Machine-learning estimates, not calculations

| crystal | space group | system | method | binding energy (positive if they attract) (Fermi level at mid-gap) [eV] |
|---|---|---|---|---|
| zinc blende ZnS | F-43m | Al_Zn-W_Zn | estimated HSE06 hybrid DFT | -0.25 |